Approximate values from a learned model for real and hypothetical materials (not simulated directly):

| compound | symmetry | theory | result |
|---|---|---|---|
| Sc3NiPt2Al3 | P-62m | ML-r²SCAN | bare plasma frequency ω<sub>pl</sub> 4.2 eV |
| Hf<sub>2</sub>NiGe | P2<sub>1</sub>/m, no. 11 | ML-r²SCAN | bare plasma frequency ω<sub>pl</sub> 3.7 eV |
| NiSnAsRh | Pm | ML-r²SCAN | bare plasma frequency ω<sub>pl</sub> 4.4 eV |
| YNi<sub>2</sub>GeN | Cmcm, no. 63 | ML-r²SCAN | bare plasma frequency ω<sub>pl</sub> 3.4 eV |
| Pr<sub>3</sub>NiTe | P2<sub>1</sub>/m, no. 11 | ML-r²SCAN | bare plasma frequency ω<sub>pl</sub> 1.9 eV |
| Co<sub>2</sub>IrGa | P2/m, no. 10 | ML-r²SCAN | bare plasma frequency ω<sub>pl</sub> 5.2 eV |
| LaAlZnAgAu | P1, no. 1 | ML-r²SCAN | bare plasma frequency ω<sub>pl</sub> 4.1 eV |
| Sr<sub>8</sub>InN<sub>4</sub> | I4/m, no. 87 | ML-r²SCAN | bare plasma frequency ω<sub>pl</sub> 1.6 eV |
| V<sub>2</sub>GaC | P6<sub>3</sub>/mmc, no. 194 | ML-r²SCAN | ħω_p (r²SCAN) 3.9 eV |
| Lu<sub>4</sub>ZrN<sub>4</sub> | C2/m, no. 12 | ML-r²SCAN | ħω_p (r²SCAN) 3.6 eV |
| Y<sub>3</sub>Co<sub>13</sub>O<sub>2</sub> | P6/mmm, no. 191 | ML-r²SCAN | bare plasma frequency ω<sub>pl</sub> 2.8 eV |
| Zr2CrPd | P4/mmm | ML-r²SCAN | bare plasma frequency ω<sub>pl</sub> 4.3 eV |
| Ba<sub>8</sub>Al<sub>16</sub>GaAg<sub>8</sub>Au<sub>7</sub> | R3, no. 146 | ML-r²SCAN | bare plasma frequency ω<sub>pl</sub> 2.7 eV |
| Ta<sub>11</sub>Al<sub>4</sub> | R32, no. 155 | ML-r²SCAN | bare plasma frequency ω<sub>pl</sub> 2.5 eV |
| NiAu2Zn | P4/mmm | ML-r²SCAN | bare plasma frequency ω<sub>pl</sub> 5.1 eV |
| Ca<sub>2</sub>Ag<sub>4</sub>ZnAl<sub>3</sub> | P2/c, no. 13 | ML-r²SCAN | bare plasma frequency ω<sub>pl</sub> 4.9 eV |